Estimated by a model fitted to DFT

tetragonal CaZnF4 (001) covered by cubic VIr3 (100) was studied in ML-r2SCAN+rVV10 (remark: this method failed a lab check: work of separation), where its separation work equals 1.79 J/m^2.